Surrogate-model predictions

{"compound": "bixbyite In2O3", "space_group": "Ia-3", "system": "Al occupying one In site and the Mo-on-In substitution side by side", "method": "ML-predicted HSE06", "energy lowering upon pairing, Al_In(0) + Mo_In(+3) → Al_In–Mo_In(+3) [eV]": 0.2}
{"compound": "4H-SiC", "space_group": "P63mc", "system": "one Mg atom in place of a host Si atom paired with S substituting for C at nearest-neighbour distance", "method": "ML-estimated HSE06", "remark": "shallow levels aren't counted", "CBM-referenced depth of ε(+1/0) [eV]": 2.8}
{"compound": "cubic Y2O3", "space_group": "Ia-3", "system": "single Mn interstitial immediately neighbouring the Mn_i defect", "method": "surrogate HSE06", "remark": "shallow levels aren't counted", "transition level for +2/+1 relative to the VBM [eV]": 3.44}
{"compound": "rutile GeO2", "system": "S atom at an interstitial site, q = 0", "method": "ML-estimated r2SCAN", "hopping barrier for long-range diffusion [eV]": 0.8}
{"compound": "rutile TiO2", "space_group": "P42/mnm", "system": "Hf on Ti's site next to interstitial Cr", "method": "estimated HSE06", "binding energy (positive if they attract) (between neutral defects) [eV]": 0.04}
{"compound": "Al2O3", "space_group": "C2/m", "system": "Mo migration by the interstitial mechanism, θ-phase, charge 0", "method": "ML-predicted HSE06", "diffusion barrier [eV]": 0.6}
{"compound": "TiN", "system": "vacancy-mediated Ag_N (V_N partner), rock-salt", "method": "surrogate r2SCAN", "hopping barrier for long-range diffusion [eV]": 3.46}
{"compound": "fluorite CaF2", "system": "N interstitial [-3]", "method": "estimated r2SCAN", "diffusion barrier [eV]": 1.77}
{"compound": "bulk 2H-WS2", "system": "Ta on W's site next to Y on W's site", "method": "ML-estimated HSE06", "binding energy evaluated at the conduction band's bottom [eV]": -1.01}
{"compound": "HfO2", "system": "interstitially diffusing Pd in charge state +4, monoclinic", "method": "ML-predicted HSE06", "hopping barrier for long-range diffusion [eV]": 3.73}
{"compound": "hexagonal La2O3", "system": "Ga occupying one La site in the first coordination shell of Te occupying one O site", "method": "ML-HSE06", "remark": "shallow levels aren't counted", "position of the +4/+2 level above the VBM [eV]": 1.31}
{"compound": "rhombohedral LiTaO3", "system": "vanadium hopping between interstitial positions, charge state 0", "method": "ML-predicted r²SCAN", "migration barrier [eV]": 1.48}
{"compound": "monoclinic Ga2O3", "system": "Se substituting for O beside Ge on the Ga site", "method": "surrogate HSE06", "binding energy of the complex formed via Ge_Ga(+1) + Se_O(0) → Ge_Ga–Se_O(+1) [eV]": -0.07}
{"compound": "wurtzite GaN", "space_group": "P63mc", "system": "Sb on Ga's site next to a vacancy of N", "method": "estimated HSE06", "remark": "shallow levels aren't counted", "thermodynamic charge transition level (+1/0) from the valence band [eV]": 3.15}
{"compound": "C", "space_group": "Fd-3m", "system": "W occupying one C site in the first coordination shell of a single C interstitial", "method": "estimated HSE06", "remark": "shallow levels aren't counted", "thermodynamic +1/0 level above the valence band [eV]": 2.17}
{"compound": "wurtzite ZnO", "system": "Sn_Zn-Y_Zn complex", "method": "ML-predicted HSE06", "binding energy (positive if they attract) (Sn_Zn(+1) + Y_Zn(+1) + e⁻ → Sn_Zn–Y_Zn(+1)) [eV]": -0.03}